Properties predicted by machine learning for real and hypothetical materials (not simulated directly):

With ML-r2SCAN+rVV10, we obtain for Cu2Hg2SnS5 (P21212) a formation energy of -0.32 eV/atom.
Calculations on the (10-11) hexagonal intermetallic CaLa<sub>5</sub>Ga<sub>3</sub> surface (P6<sub>3</sub>/mcm) with ML-RPBE yield an adsorption energy of S by RPBE of -3.41 eV.
Calculations on monoclinic intermetallic AgGa<sub>2</sub>Al<sub>3</sub> (C2/m) with ML-r2SCAN yield an estimated band gap of 0.00 eV.
With an ML model of the study of adsorption in HSE06 (starting from r2SCAN's structures), we obtain for the (11-1) monoclinic Y<sub>2</sub>Zr<sub>2</sub>SnInO surface (C2/m) an adsorption energy of H by HSE06 of -1.16 eV.
Calculations on amorphous Hf50Si28Zr19La3 oxide with ML-r2SCAN with HSE06's shift (remark: a learned potential made the glass; this method failed a lab check) yield an estimated Tauc gap of 5.55 eV.
Calculations on the Ge/Ge<sub>0.84375</sub>Si<sub>0.15625</sub> heterojunction on a (001) InAs substrate with ML-HSE06 with spin–orbit coupling (remark: this method failed a lab check) yield an electron barrier from the first layer into the second of 0.08 eV.
With ML-r2SCAN+rVV10, we obtain for SnSe(100) (Pnma)/YVO<sub>4</sub>(110) (I4<sub>1</sub>/amd), coincidence cell 2 (remark: this method failed a lab check) a work of separation of 0.31 J/m².
Calculations on the interface between GdB<sub>2</sub> and CdS(0001) with ML-r2SCAN with HSE06 band edges (remark: this method failed a lab check; 4f levels left out) yield an electron barrier of -0.27 eV.
With ML-r2SCAN, we obtain for the (103) surface of La3Ni2B2Cu3 (I4/mmm) an adsorption energy of H2O by r2SCAN of -0.86 eV.
With ML-r2SCAN with hybrid band edges, we obtain for amorphous Nd0.6Sc0.4O1.5 on Ga2AsP (remark: a learned potential made the glass; this method failed a lab check; 4f levels left out) an electron barrier of 1.50 eV.
Calculations on V<sub>N</sub> in triclinic C<sub>14</sub>H<sub>14</sub>ClNO<sub>2</sub>S (P-1) with ML-r2SCAN+rVV10 with HSE06 band edges (remark: further charges may be stable) yield a transition level above valence band (+1/0) of 0.43 eV.
With ML-HSE06 on a learned potential's paths, we obtain for O diffusion via vacancies in rhombohedral Sr<sub>3</sub>PbO<sub>4</sub> (strontium lead oxide) (R3m) (ion charge: -2, path: the easiest) a migration barrier of 0.89 eV.